Calculated results with some random noise added

diamond (C), complex of substitutional O and substitutional Sn by approximate HSE → transition level below conduction band (+1/0) 3.77 eV